Estimated by a model fitted to DFT

Nb3Si2 (100) (P4/mbm)/ZnSe (110) (F-43m) interface by ML-predicted r²SCAN+rVV10 (remark: this method failed a lab check: work of separation) -> work of separation 1.9 J/m2
PtSn2 (111) (Fm-3m)/Ge (110) (Fd-3m) interface by ML-predicted r²SCAN+rVV10 (remark: this method failed a lab check: work of separation) -> work of separation 1.3 J/m2
Fd-3m MgCu2(100) on I41/amd Mo2N(001) by ML-predicted r²SCAN+rVV10 -> work of separation 2.8 J/m2
Im-3m Na(110) on Fm-3m NdSe(100) by ML-predicted r²SCAN+rVV10 -> work of separation 0.5 J/m2
Sn (100) (I41/amd)/Rh2P (110) (Fm-3m) interface by ML-predicted r²SCAN+rVV10 -> work of separation 2.2 J/m2
ZrOS (100) (P213)/ZnAl2Se4 (100) (I-4) interface by ML-predicted r²SCAN+rVV10 -> work of separation 1.4 J/m2
Pm-3m ThRh3(100) on I4/mmm In(001) by ML-predicted r²SCAN+rVV10 -> work of separation 4 J/m2
YSi2 (10-11) (P6/mmm)/SrMg2As2 (0001) (P-3m1) interface by ML-predicted r²SCAN+rVV10 (remark: this method failed a lab check: work of separation) -> work of separation 0.9 J/m2